Estimates for ideal, clean interfaces

- LuIr2(100) grown on Si3Ge(110) [diamond structure (100)]: surrogate r²SCAN+rVV10 (remark: this method failed a lab check: work of separation) work of separation per unit area 4.72 J/m^2
- CuBr(110) grown on AgIn5Se8(001): surrogate r²SCAN+rVV10 work of separation per unit area 0.21 J/m^2
- P42/mnm IrO2(110) on F-43m TmNiSb(110): surrogate r²SCAN+rVV10 (remark: this method failed a lab check: work of separation) work of separation per unit area 2.94 J/m^2
- Cu2HgSiTe4(001) grown on BaSnO3(100): surrogate r²SCAN+rVV10 work of separation per unit area 0.92 J/m^2
- NdCd(100) grown on InGaN2(010) [wurtzite (10-10)]: surrogate r²SCAN+rVV10 (remark: this method failed a lab check: work of separation) work of separation per unit area 3 J/m^2
- WSi2(001) grown on Sr2Nb5O9(001): surrogate r²SCAN+rVV10 work of separation per unit area 1.5 J/m^2
- TaC(100) grown on PbI2(0001) [4H polytype]: surrogate r²SCAN+rVV10 (remark: this method failed a lab check: work of separation) work of separation per unit area 0.44 J/m^2
- NbB2(10-11) grown on Ti2C(110): surrogate r²SCAN+rVV10 work of separation per unit area 4.15 J/m^2